Surrogate-model predictions

crystal	theory	remark	result
F-43m AlSb(110) on F-43m BP(100)	ML-estimated r2SCAN+rVV10	-	work of interfacial separation 1.64 J/m²
Zn (0001)/Zr-terminated SrZrO3 (101) interface	ML-estimated r2SCAN+rVV10	this method failed a lab check: a work of adhesion's change between two substrates	work of separation (WoS) 0.8 J/m²
I4/m Ti4O5(101) on Pnma SrZnO2(001)	ML-estimated r2SCAN+rVV10	this method failed a lab check: work of separation	work of interfacial separation 2.51 J/m²
Ti3Se4 (10-10) on a TiS3 (001) substrate	ML-estimated r2SCAN+rVV10	this method failed a lab check: work of separation	work of interfacial separation 1.66 J/m²
cubic La (110) on a Ni3P (110) substrate	ML-estimated r2SCAN+rVV10	-	work of interfacial separation 2.86 J/m²
ScB2 (10-11) on a hexagonal MoTe2 (0001) substrate	ML-estimated r2SCAN+rVV10	this method failed a lab check: work of separation	work of interfacial separation 0.68 J/m²
FeCo (110) on a Mg2GeO4 (110) substrate	ML-estimated r2SCAN+rVV10	this method failed a lab check: work of separation	work of interfacial separation 1.81 J/m²
Fm-3m Fe3Al(100) on P41212 Ti5Si4(001)	ML-estimated r2SCAN+rVV10	-	work of interfacial separation 4.32 J/m²